{"formula": "trigonal P2Ru2Th", "sg": "#154", "xc": "ML-r²SCAN", "static dielectric constant": 48.0}
{"formula": "Rb3Dy2Er3Tl2Sn10F40", "sg": "P-1", "xc": "ML-HSE", "remark": "4f levels left out", "estimated band gap [eV]": 4.50}
{"formula": "CdS1−xTex (x = 0.75)/ZnxCd1−xTe (x = 0.5) grown on CdTe(110)", "xc": "ML-HSE06 + SOC", "remark": "this method failed a lab check", "electron barrier from the first layer into the second [eV]": 0.42}
{"formula": "ZnxCd1−xSe (x = 0.4375)/Al0.75Ga0.25As0.4375Sb0.5625 grown on In0.0625Ga0.9375Sb(001)", "xc": "ML-HSE06 + SOC", "remark": "this method failed a lab check", "hole barrier from the first layer into the second [eV]": -0.94}
{"formula": "Ni(001)/Ti5Si3(10−10) interface", "xc": "ML-r2SCAN+rVV10", "remark": "this method failed a lab check", "work of separation [J/m²]": 4.78}
{"formula": "monoclinic InLi2Pd5Pt3", "sg": "#8", "case": "(10-1) slab", "xc": "ML-GGA-PBEsol", "surface energy [J/m²]": 1.63}
{"formula": "Sr3Pd3Zn", "sg": "C2/m", "case": "(131) surface", "xc": "ML-r²SCAN", "work function [eV]": 2.81}
{"formula": "W74Ca22Mg4 metallic glass (at.%)", "xc": "ML-r²SCAN", "remark": "a learned potential made the glass; the modulus is about 15% above a fully relaxed glass's", "Young's modulus [GPa]": 81}
{"formula": "a-Hf0.86Zr0.14O0.72N0.85", "xc": "ML-r²SCAN", "remark": "a learned potential made the glass", "static dielectric constant": 26.3}
{"formula": "a-Si0.51Al0.49O0.49N0.84", "xc": "ML-r2SCAN+rVV10", "remark": "a learned potential made the glass", "formation energy [eV/atom]": -1.85}
{"formula": "monoclinic Na7O32Ti16", "sg": "#6", "xc": "ML-r²SCAN", "resistivity at 300 K [μΩ cm]": 125}
{"formula": "triclinic CdO8TiV2", "sg": "#2", "xc": "ML-HSE", "estimated band gap [eV]": 3.81}
{"formula": "monoclinic B2H2O5Sr", "sg": "#13", "case": "boron self-interstitial (B_i), at the chemical potential limit most favorable to the defect", "xc": "ML-r2SCAN with HSE06 band edges", "remark": "further charges may be stable", "formation energy with Fermi level in mid gap [eV]": 5.39}
{"formula": "amorphous Zn50In28Fe22 oxide", "xc": "ML-r2SCAN+rVV10", "remark": "a learned potential made the glass", "Young's modulus [GPa]": 98}
{"formula": "rhombohedral YOF (yttrium oxyfluoride)", "sg": "#166", "case": "(0001) slab", "xc": "ML-r²SCAN", "ionization potential [eV]": 6.75}
{"formula": "monoclinic C6H14Bi2I8N2O4S2", "sg": "#4", "xc": "ML-r2SCAN+rVV10", "bulk modulus [GPa]": 13.2}